{"compound": "orthorhombic ordered Cs0.5Rb0.5PS3 (0 0 1)", "space_group": "Pmmn, no. 59", "method": "ML-r2SCAN+rVV10", "γ_surf [J m-2]": 0.20}